At the ML-r²SCAN level, ZrGe2BiAs3O12 in C2/c shows a C44 of 33.7 GPa. At the ML-r²SCAN level, intermetallic SrMg2 in Pmn2_1 shows a C44 of 14.7 GPa. According to ML-r²SCAN, intermetallic Y2Zn in P4/mmm has a C44 of 43.3 GPa. According to ML-r²SCAN, LaPt2Si2 in P21/c has a C44 of 71.4 GPa. According to ML-r²SCAN, BaRuO4F in P-1 has a C44 of 14.5 GPa. According to ML-r²SCAN, intermetallic Ba6MgIn2 in C2/m has a C44 of 9.6 GPa. At the ML-r²SCAN+rVV10 level, calcium trisulfide in P1 shows a C44 of 16.4 GPa. At the ML-r²SCAN level, intermetallic Tm4Pt2Zn3 in C2/m shows a C44 of 43.7 GPa.